ML estimates (not first-principles results).

[ML-r2SCAN] CdZnTe2(001) covered by Yb3Si5: specific interface energy γi = 0.08 J/m²
[ML-r2SCAN+rVV10] amorphous N73La19Si8 oxynitride with 36% N (remark: a learned potential made the glass): formation energy per atom (E_form) = -1.50 eV atom⁻¹
[ML-r2SCAN+rVV10] glassy Ta2O5-ZrO2-La2O3 (molar ratio 43.5:38.7:17.7) (remark: a learned potential made the glass): volumetric mass density = 7.08 g/cm3
[an ML model of a learned potential] amorphous Si44Al32Sr24 oxide: volumetric mass density = 3.00 g/cm3
[ML-r2SCAN+rVV10] CuC3H6S3I [P-1]: mh = 3.6 m_0
[ML-HSE06 + SOC] interface of In0.3125Al0.125Ga0.5625N with Al0.3125Ga0.6875N (substrate: GaN(0001)) (remark: this method failed a lab check): ΔEv (In0.3125Al0.125Ga0.5625N relative to Al0.3125Ga0.6875N) = 0.49 eV
[ML-r2SCAN] Zn3Ti4Mo3O20 [P2/c]: r2SCAN high-frequency relative permittivity = 5.61
[an ML model of a learned potential] glassy Te43S35Ga12Ge10: volumetric mass density = 4.43 g/cm3
[ML-r2SCAN+rVV10] CsHoCoS3 [Cmcm], at 300 K: lattice thermal conductivity κ_pure of isotopically pure material = 2.59 W m-1 K-1
[ML-r2SCAN+rVV10] Sr7Bi8AuO26 [R3m]: estimated band gap = 0.00 eV
[ML-r2SCAN] Nb6Zn5 [Ccce]: ΔEf = -0.08 eV atom⁻¹
[ML-r2SCAN] Ge(110) covered by PtTe2: specific interface energy γi = 0.56 J/m²
[ML-r2SCAN+rVV10] LiZn2FeS4 [Pmc21], (001) surface: surface energy = 0.58 J/m²
[ML-r2SCAN] U5Re3C8 [P4/mbm]: modulus of rigidity (G) = 118 GPa
[an ML model of a dielectric-dependent hybrid + SOC] interface of β-Al1.25Ga0.75O3 with β-Al0.5Ga1.5O3 (substrate: β-Al1.5Ga0.5O3(010)) (remark: this method failed a lab check): ΔEv (β-Al1.25Ga0.75O3 relative to β-Al0.5Ga1.5O3) = -0.15 eV
[ML-r2SCAN with HSE06 band edges] β-Ga2O3(001) covered by Lu5Si3 (remark: this method failed a lab check): electron Schottky barrier = -0.13 eV